A fitted model's guesses for materials that may not exist (not simulated directly).

With ML-r2SCAN+rVV10, we obtain for monolayer PtS₂ supported on Ru(0001) a Wad (unrelaxed) of 2.0 J/m^2.

With ML-r2SCAN+rVV10, we obtain for monolayer MoSSe (Se side down) supported on Ru(0001) a Wad (unrelaxed) of 1.4 J/m^2.

Calculations on monolayer GaSe supported on Ag(100) with ML-r2SCAN+rVV10 yield a Wad (unrelaxed) of 0.5 J/m^2.

With ML-r2SCAN+rVV10, we obtain for monolayer ZrS₂ supported on Cd(10-10) a Wad (unrelaxed) of 0.5 J/m^2.